Compound, Symmetry, Method, Elastic constant C11 [GPa]
CaRu2Ge2, I4/mmm, ML-r2SCAN, 200
Mg2Cu2Si, C2/c, ML-r2SCAN, 146
W4IrC3, P-6m2, ML-r2SCAN, 626
B2 C1 Co2 Th1, I4/mmm, ML-r2SCAN, 319
Al1 Ir1 Pt1 Ti1, I-4m2, ML-r2SCAN, 323
Ni3 Sb4 Sr3, I-43d, ML-r2SCAN, 94
Ga3 Yb1, Pm-3m, ML-r2SCAN, 127
Ac2 Br3 N1, Ibam, ML-r2SCAN+rVV10, 57